Machine-learning estimates, not calculations

crystal & method & remark & work of separation [J/m²] \\
\hline
R3̄m RbSmS₂(101̄4) on P6₃/mmc BN(0001) & ML-predicted r2SCAN+rVV10 & - & 0.26 \\
Fm3̄m ThGe(100) on Fm3̄m LuN(100) & ML-predicted r2SCAN+rVV10 & this method failed a lab check: work of separation & 1.01 \\
Pm3̄m YMg(111) on Im3̄m Mo(100) & ML-predicted r2SCAN+rVV10 & - & 3.17 \\
Ibam SiS2(010) on Fm-3m Cs2TeBr6(111) & ML-predicted r2SCAN+rVV10 & - & 0.16 \\
Cu(001) bonded to W₂B(101) & ML-predicted r2SCAN+rVV10 & this method has passed no lab check, and failed one on pairs that react & 4.01 \\
Cmce KO(111) on R3̄c AlF₃(0001) & ML-predicted r2SCAN+rVV10 & - & 0.52 \\
Pm3̄m NdB₆(111) on Pm3̄m TbZn(111) & ML-predicted r2SCAN+rVV10 & - & 2.31 \\
P6₃/mmc Ti₂GaN(0001) on R3̄m Ca₂Pt₃O₈(0001) & ML-predicted r2SCAN+rVV10 & this method failed a lab check: work of separation & 7.85 \\
Pm3̄m Cu₃Au(100) on Fd3̄m YIr₂(110) & ML-predicted r2SCAN+rVV10 & - & 3.58 \\
Ca(001) bonded to LaOBr(001) & ML-predicted r2SCAN+rVV10 & this method failed a lab check: a work of adhesion's change between two substrates & 0.43 \\
Pm3̄m LaCd(111) on P6₃/mmc Ti₃Al(0001) & ML-predicted r2SCAN+rVV10 & - & 2.45 \\
Fm3̄m Pb(111) on Fm3̄m SnF₃(111) & ML-predicted r2SCAN+rVV10 & this method failed a lab check: work of separation & 0.34 \\
Ba(110) on VB(111) (CrB structure) & ML-predicted r2SCAN+rVV10 & this method has passed no lab check, and failed one on pairs that react & 2.07 \\
Pm-3m ZrRu(110) on R-3m TlSbTe2(11-20) & ML-predicted r2SCAN+rVV10 & this method failed a lab check: work of separation & 2.08 \\
Pm3̄m FeRh(111) on Pnma IrGe(011) & ML-predicted r2SCAN+rVV10 & - & 3.42 \\
P4₁2₁2 TeO₂(110) on I4₁/a CaWO₄(112) & ML-predicted r2SCAN+rVV10 & - & 0.79 \\